Rough figures, taken from calculations and perturbed at random.

With exchange and correlation described by approximate HSE06 hybrid DFT, the migration energy barrier along the [0 1 0] direction for migration of the Sn interstitial in aluminum oxide (Al₂O₃) (C2/m, θ-phase, neutral charge state) is about 0.0 eV.
According to approximate r2SCAN with hybrid band edges, the valence band discontinuity (barrier for holes) for Hf₀.₈Sr₀.₂O₁.₁N₀.₄₇ on GaN (remark: a learned potential made the glass) equals about -0.20 eV.
Within the approximate HSE06 hybrid DFT approximation, the metastable E(+1/0) - E_VBM for the S(P)–S(P) pair in cubic gallium(III) phosphide (remark: the host may rearrange around S_P–S_P(0)) takes the value 1.56 eV.
Note on Ti₃AlC₂(0001)/Nb₂O₅(100) (remark: this method failed a lab check: a barrier's change between two metals on one substrate): electron injection barrier with approximate r2SCAN+rVV10 with HSE06 band edges is about 0.78 eV.
Checked the approximate r2SCAN meta-GGA GB segregation energy at the energetically preferred site for P in Ag at 550 K and got about -0.42 eV.
Note on F as an interstitial at the interface of Ge on Si(001) (1.69×10¹⁴ per cm²): solute energy difference (germanium interior minus silicon interior) with approximate HSE06 hybrid DFT is 0.0 eV.
With the approximate r2SCAN meta-GGA functional, the ΔG_seg (bulk → GB) for Mg dissolved in Pd at 650 K works out to -0.34 eV.
Estimated complex binding energy (neutral pair from neutral constituents, energy cost of separating the pair) for the Mg(Si)–Cuᵢ pair in quartz (silicon dioxide) (P3₂21) (remark: Mg_Si–Cu_i(0) can rearrange into a lower defect; Mg_Si–Cu_i can rearrange into a lower defect; the host may rearrange around Mg_Si(0)) (approximate HSE06 hybrid DFT): 8.30 eV.
